Estimates, from a fitted model

compound | ML-estimated band gap energy [electron-volts]
HgO₄SiSr | 3.67
cubic Zn₀.₉₉Cd₀.₀₁Te (space group F4̄3m) | 2.27
Ag₀.₇₅K₀.₂₅AlP₂S₆ | 2.90
Na2ZrCl6 | 4.55
La2BiRbTe5 | 0.81
Bi₂Se₁.₇S₁.₃ | 0.49
B₈Ca₁₂Ge₁₇O₅₈ | 5.46
Mg₂P₂Se₅ | 2.27
AgAsCd₃Se₆ | 1.30
tetragonal La₂Mn₂O₃S₂ (space group I4/mmm) | 1.75
MgNbSe₃ | 0.91
Mn₀.₁Hg₀.₉S | 1.57
Ga₀.₈₁In₀.₁₉As₀.₁₃₄Sb₀.₈₆₆ | 0.56
AgNb3(TeO6)2 | 3.09
Ce₄Fe₆O₁₅ | 1.56
SrAs2SeS8 (space group Pnma) | 2.16
BPPt | 0.89
Ba₂.₇₅Pb₀.₂₅ZrRu₂O₉ | 0.68
Ce₃CuGeS₇ | 2.18
CuS₀.₂Se₁.₈ | 0.87
LiTbSiO4 | 6.94
Ge6Se10Pb | 1.60
Ni0.8075Cr0.0425V2Se4 | 0.36
La₀.₇₅Bi₁.₂₅Se₃ | 0.50